# Neural-network predictions for materials that may not exist (not calculations)

formula & space group & system & method & activation energy for migration [eV] \\
\hline
Mg$_2$SiO$_4$ & Imma, no. 74 & Mg vacancy migration, ion charge: 2, path: the easiest & ML-r2SCAN on a learned potential's paths & 0.7 \\
Na$_4$Sb$_2$O & I4/mmm, no. 139 & interstitial Na (Na$_\text{i}$) diffusion, ion charge: 2, path: the easiest & ML-r2SCAN+rVV10 on a learned potential's paths & 0.2 \\
GaNbO3 & Pca21 & Ga migration by the vacancy mechanism, charge: 3, path: the easiest & ML-HSE06 on a learned potential's paths & 0.8 \\
RaTiO$_3$ & Pm$\bar{3}$m, no. 221 & Ra vacancy migration, ion charge: 2, path: the easiest & ML-r2SCAN on a learned potential's paths & 4.4 \\